Estimated by a model fitted to DFT

a NiSb(10-10)/SnS(100) junction was studied in ML-estimated r2SCAN+rVV10 (remark: this method failed a lab check: work of separation), where its separation work equals 0.41 J/m^2.
Within ML-estimated r2SCAN+rVV10, the OsO2(101) (rutile type)/Ag(001) interface (remark: this method has passed no lab check, and failed one on pairs that react) is found to have an ideal work of separation (W_sep) of 1.44 J/m^2.